## As1 Nb1 (001) surface [P4/nmm]
ML-r²SCAN results
surface energy: 0.55 J/m²

## Al1 Cu4 S3 (10-10) surface [P6_3/mmc]
ML-r²SCAN results
surface energy: 0.35 J/m²

## FrCs3I4 [Fm-3m], (110) surface
ML-r²SCAN results
surface energy: 0.10 J/m²

## Co1 Pt12 Sn3 (001) surface [P4/mmm]
ML-r²SCAN results
surface energy: 1.68 J/m²

## Ga4 Gd5 Ir1 (001) surface [I4/m]
ML-r2SCAN+rVV10 results
surface energy: 1.27 J/m²

## Bi1 In2 Sb1 (112) surface [P-4m2]
ML-r2SCAN+rVV10 results
surface energy: 0.47 J/m²

## Bi2 O9 Ti3 (010) surface [P2_1]
ML-r²SCAN results
surface energy: 0.87 J/m²

## Al8 Pd4 Sm1 (100) surface [I4/mmm]
ML-r²SCAN results
surface energy: 1.43 J/m²